These calculated values have been blurred a little, so none is exact.

This section concerns Cl on O's site next to N on O's site in monoclinic ZrO2 (P21/c), whose metastable transition level below conduction band (+1/0) in approximate HSE06 hybrid DFT is about 4.05 eV.
According to approximate r2SCAN+rVV10, the work of separation for CuAl(112̄) grown on LaNi₂(110) equals about 3.26 J/m².
Property: segregation energy (from the interior of Si0.75Ge0.25); system: Tl in place of Ge or Si at the interface of Si on Si0.75Ge0.25(001) (1.66×10¹⁴ per cm²) (remark: the alloy is an ordered stand-in); approximate HSE06 hybrid DFT value: -0.01 eV.
In the approximate HSE06 hybrid DFT description of a nearest-neighbor N_O–Y_Zr pair in ordered Hf₀.₅Zr₀.₅O₂ (Pc, #7, ordered mixed crystal), the metastable transition level above valence band (-1/-2) is 1.79 eV.
The valence offset (film less substrate) obtained with approximate r2SCAN+rVV10 with HSE06 band edges for a cubic HfO₂(111)/InSb(111)A heterostructure is -3.90 eV.
In the approximate r2SCAN+rVV10 with HSE06 band edges description of MoS2 on WSi2N4, the electron barrier from the lower sheet into the upper is about -1.03 eV.
For the transition level above valence band (+2/+1) of a nearest-neighbor Oᵢ–Oᵢ pair in bixbyite In₂O₃ (Ia3̄, #206), approximate PBE0 yields about 0.73 eV.
Method: approximate r2SCAN meta-GGA; property: segregation energy (from the interior of InP); structure: sulfur substituted for arsenic or phosphorus at the interface between In₀.₅Al₀.₅As and the InP(001) substrate (at a coverage of 1.43 × 10¹⁴ atoms cm⁻²); value: 0.02 eV.
According to approximate HSE06 + spin-orbit coupling, the electron barrier from the first layer into the second for ZnS0.5Se0.5/Ge on GaAs0.8125P0.1875(110) (remark: this method failed a lab check: barrier for electrons) equals -0.22 eV.
The segregation energy (from the interior of AlN) that approximate HSE06 hybrid DFT assigns to Se substituting for N at the AlN/GaN(0001) heterointerface (at a coverage of 2.85 × 10¹⁴ atoms cm⁻²) is -0.7 eV.
Estimated binding energy (positive if they attract) (N_O(+1) + v_Mg(-2) → N_O–v_Mg(-1)) for a nearest-neighbor N_O–v_Mg pair in MgO (Fm3̄m, #225) (remark: N_O–v_Mg can rearrange into a lower defect) (approximate PBE0): 1.29 eV.
Here the top of the highest hop in which the guest moves for diffusion of oxygen-site carbon via oxygen vacancies in wurtzite ZnO (P6₃mc, #186, charge state 0) is given by approximate HSE06 hybrid DFT as 0.77 eV.
Result for CaAg(010) on a Cu₂MgSiSe₄(110) substrate (remark: this method failed a lab check: a barrier's change between two metals on one substrate), approximate r2SCAN+rVV10 with HSE06 band edges level, electron barrier: -0.06 eV.
